Estimates for ideal, clean interfaces

surrogate r2SCAN+rVV10 run on Cmcm YGe(001) on Fm-3m Co2MnGa(110) finished: work of separation = 2.6 J/m²